Output of a DFT surrogate for materials that may not exist

When Ca3La3As15W3O2 (P4/mmm) is calculated with ML-DFT-r2SCAN, the energy of formation including the spin-orbit interaction is -1.06 eV/atom.